Task: estimate the ML-r2SCAN with HSE06 band edges result for PdGe on a GaN (0001) substrate (remark: this method failed a lab check).
Answer: electron barrier 1.21 eV

Q: What does ML-r2SCAN with HSE06 band edges give for CuAl on AlGaN2(10-10) (remark: this method failed a lab check)?
A: The electron barrier is 1.77 eV.

Task: estimate the ML-r2SCAN with HSE06 band edges result for TiSb on an InGaP2 (110) substrate (remark: this method failed a lab check).
Answer: electron barrier 0.73 eV

Q: What does ML-r2SCAN with HSE06 band edges give for YTe on InGaP2(001) (remark: this method failed a lab check)?
A: The electron barrier is 0.67 eV.

Task: estimate the ML-r2SCAN with HSE06 band edges result for TiNi on InGaP2(001) (remark: this method failed a lab check).
Answer: electron barrier 0.69 eV

Q: What does ML-r2SCAN with HSE06 band edges give for CuAl2 on an AlN (0001) substrate (remark: this method failed a lab check)?
A: The electron barrier is 2.48 eV.

Q: What does ML-r2SCAN with HSE06 band edges give for LaTe on AlN(0001) (remark: this method failed a lab check)?
A: The electron barrier is 0.90 eV.

Task: estimate the ML-r2SCAN with HSE06 band edges result for BaGe on a SiGe (110) substrate (remark: this method failed a lab check).
Answer: electron barrier 0.73 eV

Q: What does ML-r2SCAN with HSE06 band edges give for La3Sn7 on a CdTe (110) substrate (remark: this method failed a lab check)?
A: The electron barrier is -0.02 eV.

Q: What does ML-r2SCAN with HSE06 band edges give for CaMg2 on an O-terminated diamond (110) substrate (remark: this method failed a lab check)?
A: The electron barrier is 3.72 eV.

Task: estimate the ML-r2SCAN with HSE06 band edges result for Nb3Au2 on AlAs(001) (remark: this method failed a lab check).
Answer: electron barrier 0.86 eV

Task: estimate the ML-r2SCAN with HSE06 band edges result for ScIn3 on O-terminated diamond(001) (remark: this method failed a lab check).
Answer: electron barrier 3.54 eV

Q: What does ML-r2SCAN with HSE06 band edges give for Nb5Si3 on a GaN (0001) substrate (remark: this method failed a lab check)?
A: The electron barrier is 1.03 eV.

Q: What does ML-r2SCAN with HSE06 band edges give for Y2Au on a H-terminated diamond (111) substrate (remark: this method failed a lab check)?
A: The electron barrier is 3.58 eV.

Q: What does ML-r2SCAN with HSE06 band edges give for CrSi on 3C-SiC(001) (remark: this method failed a lab check)?
A: The electron barrier is 0.42 eV.

Task: estimate the ML-r2SCAN with HSE06 band edges result for YCu2 on an InAlAs2 (001) substrate (remark: this method failed a lab check).
Answer: electron barrier 0.21 eV

Q: What does ML-r2SCAN with HSE06 band edges give for Ca2N on a ZnO (0001) substrate (remark: this method failed a lab check)?
A: The electron barrier is -0.43 eV.

Q: What does ML-r2SCAN with HSE06 band edges give for WRh3 on a diamond (111) substrate (remark: this method failed a lab check)?
A: The electron barrier is 4.33 eV.

Task: estimate the ML-r2SCAN with HSE06 band edges result for Ti5Si3 on GaN(10-10) (remark: this method failed a lab check).
Answer: electron barrier 0.72 eV

Q: What does ML-r2SCAN with HSE06 band edges give for TiIr on an InGaP2 (001) substrate (remark: this method failed a lab check)?
A: The electron barrier is 0.66 eV.

Task: estimate the ML-r2SCAN with HSE06 band edges result for RuO2 on a β-Ga2O3 (-201) substrate (remark: this method failed a lab check).
Answer: electron barrier 1.61 eV

Task: estimate the ML-r2SCAN with HSE06 band edges result for PdSn3 on O-terminated diamond(111) (remark: this method failed a lab check).
Answer: electron barrier 4.27 eV

Task: estimate the ML-r2SCAN with HSE06 band edges result for V2B3 on CdTe(001) (remark: this method failed a lab check).
Answer: electron barrier 0.37 eV

Task: estimate the ML-r2SCAN with HSE06 band edges result for V3Pd on a 3C-SiC (100) substrate (remark: this method failed a lab check).
Answer: electron barrier 0.34 eV